WSe2 monolayer on an Au (111) electrode was studied in ML-r2SCAN+rVV10, where its work of separation without relaxation equals 0.62 J/m². Within ML-r2SCAN+rVV10, MoSe2 monolayer on a NiTe2 electrode is found to have a work of separation without relaxation of 0.30 J/m². ZrNCl monolayer on a ZrTe2 electrode was studied in ML-r2SCAN+rVV10, where its work of separation without relaxation equals 0.21 J/m². InSe monolayer on a Cu (111) electrode was studied in ML-r2SCAN+rVV10, where its work of separation without relaxation equals 0.76 J/m². monolayer BiOCl on NiSi2(111) was studied in ML-r2SCAN+rVV10, where its work of separation without relaxation equals 0.25 J/m². MoSe2 monolayer on a Zn (10-10) electrode was studied in ML-r2SCAN+rVV10, where its work of separation without relaxation equals 0.43 J/m². Within ML-r2SCAN+rVV10, monolayer antimonene on Re(10-10) is found to have a work of separation without relaxation of 3.23 J/m². Within ML-r2SCAN+rVV10, monolayer SnS2 on NiTe2 is found to have a work of separation without relaxation of 0.28 J/m². BiOI monolayer on a NiSi2 (111) electrode was studied in ML-r2SCAN+rVV10, where its work of separation without relaxation equals 0.28 J/m². Within ML-r2SCAN+rVV10, HfS2 monolayer on a Cr (110) electrode is found to have a work of separation without relaxation of 2.41 J/m². Within ML-r2SCAN+rVV10, monolayer antimonene on Bi(01-12) is found to have a work of separation without relaxation of 0.34 J/m². monolayer h-BN on NiSi2(111) was studied in ML-r2SCAN+rVV10, where its work of separation without relaxation equals 0.28 J/m². monolayer MoSSe (S side down) on As(0001) was studied in ML-r2SCAN+rVV10, where its work of separation without relaxation equals 0.28 J/m². Within ML-r2SCAN+rVV10, SnS2 monolayer on a NbN (100) electrode is found to have a work of separation without relaxation of 2.91 J/m². Within ML-r2SCAN+rVV10, monolayer WSi2N4 on IrO2(110) is found to have a work of separation without relaxation of 0.55 J/m². PtS2 monolayer on a HfTe2 electrode was studied in ML-r2SCAN+rVV10, where its work of separation without relaxation equals 0.24 J/m². GaTe monolayer on a HfN (100) electrode was studied in ML-r2SCAN+rVV10, where its work of separation without relaxation equals 1.22 J/m². ZrS2 monolayer on a V (110) electrode was studied in ML-r2SCAN+rVV10, where its work of separation without relaxation equals 3.41 J/m². α-In2Se3 monolayer (octahedral In down) on a Ru (0001) electrode was studied in ML-r2SCAN+rVV10, where its work of separation without relaxation equals 2.13 J/m². monolayer WSe2 on Hf(10-10) was studied in ML-r2SCAN+rVV10, where its work of separation without relaxation equals 1.67 J/m². Within ML-r2SCAN+rVV10, SnSe2 monolayer on a TaC (100) electrode is found to have a work of separation without relaxation of 1.24 J/m². Within ML-r2SCAN+rVV10, MoS2 monolayer on a Cu3Au (111) electrode is found to have a work of separation without relaxation of 0.84 J/m². Within ML-r2SCAN+rVV10, MoSe2 monolayer on a Zr (0001) electrode is found to have a work of separation without relaxation of 2.21 J/m². Within ML-r2SCAN+rVV10, WSe2 monolayer on a Pt (100) electrode is found to have a work of separation without relaxation of 1.27 J/m².